Estimates only: a machine-learned model predicted what each named method would give, and no value below is a calculation or measurement. Some random noise has been added.

ML-predicted r2SCAN relaxed film-substrate work of separation for a layer of W(110) on a substrate of ZrC(110) (rock salt structure) with 1.4e15 atoms/cm² of F sandwiched between them (remark: not checked against measurements): 0.8 J/m².
With exchange and correlation described by ML-predicted r2SCAN+rVV10, the relaxed interfacial work of separation for an interface holding F at 1.29 monolayer coverage between Sb(0001) and C54-type TiSi2(111) (remark: this method has passed no lab check, and failed one on pairs that react) is about 0.54 J/m².
The ML-predicted r2SCAN+rVV10 number for the work of separation of Sn(100) deposited over B at a dose of 1.1e15 cm^-2 on Ti-ended Ti3SiC2(0001) (312 MAX structure) (remark: this method has passed no lab check, and failed one on pairs that react) is 2.1 J/m2.
The ML-predicted r2SCAN+rVV10 result for the relaxed work of separation (cost per unit area of detaching the film, with the impurity on the more favourable face) of the interface between Ni(001) and baddeleyite-type ZrO2(-111) containing H at 2.3 atoms per nm² (remark: this method failed a lab check: a work of adhesion's change between two substrates) is about 1.34 J/m².
ML-predicted r2SCAN+rVV10 | C40-type TaSi2(10-11) covered first with 13.5 Cr atoms per square nanometre and then with Tl(0001) (remark: this method has passed no lab check, and failed one on pairs that react) | work of separation (relaxed, with the impurity staying on whichever surface gives the lower energy) | 1.9 J/m²
According to ML-predicted r2SCAN+rVV10, the work of separation after relaxation for Pd(111) deposited over a sheet density of 4.4e14 C atoms per cm² on polar orthorhombic hafnia-type HfO2(210) (remark: this method failed a lab check: a work of adhesion's change between two substrates) equals 1.1 J/m².
Based on ML-predicted r2SCAN, the relaxed separation work for the interface between Sn(100) and wurtzite-type ZnO(10-10) containing 6.0e14 Al atoms per square centimetre (remark: not checked against measurements) is estimated at 1.13 J/m².
